Estimated by a model fitted to DFT

At the ML-HSE06 hybrid DFT level, Ca on Hf's site next to Fe on Hf's site in HfZrO4 in Pc (an ordered alloy) (remark: shallow levels aren't counted) shows a charge-state transition level (3-/4-) referenced to the VBM of 3.68 eV.
According to ML-estimated HSE06 hybrid DFT, a Cl dopant on an O site next to a Ti dopant on an Y site in C-type yttrium oxide has an association energy for Cl_{O}⁰ + Ti_{Y}⁻ -> (Cl_{O}–Ti_{Y})⁻ (isolated defects minus complex) of 0.94 eV.